Estimated by a model fitted to DFT

[estimated HSE06] β-silicon nitride, Si-site Cd paired with a N-site vacancy (Cd_{Si}–V_{N}) (remark: shallow levels aren't counted): trap level E_t − E_v (-/+) = 1.27 eV
[ML-estimated HSE06] w-aluminum nitride, Al-site P paired with Al-site Si (P_{Al}–Si_{Al}) (remark: shallow levels aren't counted): trap level E_t − E_v (+/3+) = 3.18 eV
[estimated HSE06] alpha-gallium nitride, Ga-site La paired with a N self-interstitial (La_{Ga}–N_{i}) (remark: shallow levels aren't counted): trap level E_t − E_v (2+/3+) = 0.39 eV
[ML-predicted HSE06] hexagonal lanthanum oxide, La-site Ga paired with an O self-interstitial (Ga_{La}–O_{i}) (remark: shallow levels aren't counted): trap level E_t − E_v (2-/0) = 2.02 eV
[surrogate HSE06] zinc-blende Si0.5Ge0.5, Si-site Ga paired with Si-site K (Ga_{Si}–K_{Si}), alloy with ordered site occupancy (remark: shallow levels aren't counted): trap level E_t − E_v (0/+) = 0.06 eV
[ML-HSE06] monoclinic hafnium oxide, Hf-site Lu paired with O-site N (Lu_{Hf}–N_{O}) (remark: shallow levels aren't counted): trap level E_t − E_v (4+/5+) = 0.33 eV
[surrogate HSE06] cubic boron arsenide (No. 216), Li interstitial paired with the Mn interstitial (Li_{i}–Mn_{i}) (remark: shallow levels aren't counted): trap level E_t − E_v (0/+) = 1.65 eV
[surrogate HSE06] alpha-quartz SiO2 (P3221), Ge on Si's site next to interstitial Li (remark: shallow levels aren't counted): trap level E_t − E_v (-/+) = 5.45 eV
[surrogate HSE06] bixbyite scandium oxide, Sc-site Zn paired with the Na interstitial (Zn_{Sc}–Na_{i}) (remark: shallow levels aren't counted): trap level E_t − E_v (2-/0) = 5.36 eV
[estimated HSE06] zinc-blende aluminum arsenide, Al-site Mn paired with the C interstitial (Mn_{Al}–C_{i}) (remark: shallow levels aren't counted): trap level E_t − E_v (0/+) = 0.44 eV
[surrogate HSE06] 4H-silicon carbide (No. 186), C-site F paired with Si-site Mg (F_{C}–Mg_{Si}) (remark: shallow levels aren't counted): trap level E_t − E_v (-/0) = 1.88 eV
[ML-predicted HSE06] rhombohedral lanthanum aluminate, Al-site Be paired with the K interstitial (Be_{Al}–K_{i}) (remark: shallow levels aren't counted): trap level E_t − E_v (+/2+) = 0.41 eV